Task: estimate the ML-r2SCAN result for a Co$_{3}$Fe gate electrode on HfSiO$_{4}$ (remark: a learned potential made the glass).
Answer: unrelaxed work of separation 1.26 J/m^2

Q: What does ML-r2SCAN give for an AlSi gate electrode on Al$_{2}$O$_{3}$, with 7 O/nm² at the interface (remark: a learned potential made the glass)?
A: The unrelaxed work of separation is 2.77 J/m^2.

Task: estimate the ML-r2SCAN result for a crystalline Ti$_{3}$Mo gate electrode on HfO$_{2}$ (remark: a learned potential made the glass).
Answer: unrelaxed work of separation 4.04 J/m^2

Q: What does ML-r2SCAN give for crystalline Ir3W on amorphous HfSiO4 with 7 O/nm² between them (remark: a learned potential made the glass)?
A: The unrelaxed work of separation is 1.07 J/m^2.

Q: What does ML-r2SCAN give for a largely disordered Zr$_{3}$Os gate electrode on HfO$_{2}$, with 2 O/nm² at the interface (remark: a learned potential made the glass)?
A: The unrelaxed work of separation is 3.96 J/m^2.

Q: What does ML-r2SCAN give for a TiTc gate electrode on HfO$_{2}$, with 4.5 O/nm² at the interface (remark: a learned potential made the glass)?
A: The unrelaxed work of separation is 3.63 J/m^2.

Task: estimate the ML-r2SCAN result for a Nb$_{3}$Bi gate electrode on SiO$_{2}$ (remark: a learned potential made the glass).
Answer: unrelaxed work of separation 0.28 J/m^2

Task: estimate the ML-r2SCAN result for a crystalline HfW gate electrode on SiO$_{2}$ (remark: a learned potential made the glass).
Answer: unrelaxed work of separation 3.16 J/m^2